Estimates, from a fitted model

# ML-estimated mean atomic volume [Å³]; ML-estimated bulk modulus [GPa]
InBAs₂H₅NO₉ is 10.92, 31.0
SrRbF₃ is 20.1, 42.7
Ag₆SbP₆ is 19.71, 63
CsGeH₄Cl₃O₂ is 19.06, 11.3
NdCrPO is 16.64, 96
Dy3S4O12F is 14.91, 52
Be₃Cd₄Ge₃SeO₁₂ is 13.61, 111
orthorhombic NiBaTi₂O₆ [No. 62] is 11.84, 138
AsRu₂ is 14.13, 219
Mg3H4C4Br4O4 is 15.90, 20.0
Cu2Rh3Se2 is 15.44, 134
K₅YS₂O₈ is 17.20, 38.2
NaLiYb₂Cl₈ is 24.3, 27.2
FeCuMo₃O₈ is 11.04, 165
La₄AsBrO₈ is 16.63, 99
manganese tetrafluoride is 12.35, 19.3